Neural-network predictions for possibly hypothetical materials.

crystal; theory; free energy of segregation to grain boundaries [eV]
Ir alloyed with Nb (T = 500 K); ML-DFT (r2SCAN); -0.35
Si in hcp Co at 500 K; ML-DFT (r2SCAN); -0.27
Ta alloyed with Tl (T = 600 K); ML-DFT (r2SCAN); -0.53
Ni alloyed with C (T = 700 K); ML-DFT (r2SCAN); -0.80
Al alloyed with Zr (T = 400 K); ML-DFT (r2SCAN); -0.47
W alloyed with Bi (T = 650 K); ML-DFT (r2SCAN); -2.33
W alloyed with Hg (T = 600 K); ML-DFT (r2SCAN); -1.77
Cr in W at 550 K; ML-DFT (r2SCAN); -0.63
Ru alloyed with In (T = 800 K); ML-DFT (r2SCAN); -0.73
Ta alloyed with Sb (T = 850 K); ML-DFT (r2SCAN); -0.68
Al alloyed with N (T = 500 K); ML-DFT (r2SCAN); -0.37
Pd alloyed with Zn (T = 750 K); ML-DFT (r2SCAN); -0.11
Na in Al at 750 K; ML-DFT (r2SCAN); -0.77
Nb in Al at 450 K; ML-DFT (r2SCAN); -0.39
Cd in Cu at 500 K; ML-DFT (r2SCAN); -0.51
Ni alloyed with Ge (T = 600 K); ML-DFT (r2SCAN); -0.37
H in hcp Co at 550 K; ML-DFT (r2SCAN); -0.18
Ru alloyed with Sn (T = 500 K); ML-DFT (r2SCAN); -0.70
Mo alloyed with Os (T = 750 K); ML-DFT (r2SCAN); -0.87
Co alloyed with Hg (T = 700 K); ML-DFT (r2SCAN); -0.70
Au alloyed with Sc (T = 700 K); ML-DFT (r2SCAN); -0.15
Zr in hcp Co at 500 K; ML-DFT (r2SCAN); -0.91
Sr in Co at 900 K; ML-DFT (r2SCAN); -1.97
Co alloyed with Sr (T = 550 K); ML-DFT (r2SCAN); -2.00